Estimated by a model fitted to DFT

{"compound": "3C-SiC", "system": "substitutional platinum impurity at the silicon site neighboring a substitutional germanium impurity at the silicon site (PtSi–GeSi)", "method": "ML-estimated HSE06", "complex binding energy (neutral pair from neutral constituents, positive if bound) [eV]": -0.05}
{"compound": "diamond cubic Si", "space_group": "Fd-3m, #227", "system": "fluorine interstitial neighboring a substitutional lanthanum dopant (F_{i}–La_{Si})", "method": "ML-predicted HSE06", "complex binding energy (La_{Si}′ + F_{i}^{•} ⇌ (La_{Si}-F_{i})^{×}, positive if bound) [eV]": 1.26}
{"compound": "m-ZrO2", "system": "substitutional yttrium impurity at the zirconium site neighboring a substitutional cadmium impurity at the zirconium site (YZr–CdZr)", "method": "estimated HSE06", "complex binding energy (Fermi energy at the conduction band edge, positive if bound) [eV]": -0.26}
{"compound": "ferroelectric orthorhombic HfO2", "system": "substitutional tungsten impurity at the hafnium site neighboring a substitutional tungsten impurity at the hafnium site (WHf–WHf)", "method": "surrogate HSE06", "complex binding energy (Fermi energy at the conduction band edge, positive if bound) [eV]": -2.06}
{"compound": "wurtzite GaN", "system": "substitutional antimony impurity at the gallium site neighboring a substitutional phosphorus impurity at the nitrogen site (SbGa–PN)", "method": "estimated HSE06", "complex binding energy (P_{N}^{×} + Sb_{Ga}^{••} ⇌ (P_{N}-Sb_{Ga})^{••}, positive if bound) [eV]": 0.03}
{"compound": "cubic diamond (C)", "system": "substitutional tin dopant neighboring a substitutional barium dopant (SnC–BaC)", "method": "ML-estimated HSE06", "complex binding energy (Ba_{C}′ + Sn_{C}^{×} ⇌ (Ba_{C}-Sn_{C})′, positive if bound) [eV]": 2.23}
{"compound": "diamond-cubic Ge", "system": "substitutional zinc dopant neighboring a substitutional indium dopant (ZnGe–InGe)", "method": "surrogate HSE06", "complex binding energy (Fermi energy at the conduction band edge, positive if bound) [eV]": -0.88}
{"compound": "hafnon (HfSiO4)", "system": "silicon-on-hafnium antisite defect neighboring a substitutional iodine impurity at the oxygen site (SiHf–IO)", "method": "estimated HSE06", "complex binding energy (I_{O}^{×} + Si_{Hf}′′ ⇌ (I_{O}-Si_{Hf})′′, positive if bound) [eV]": 2.08}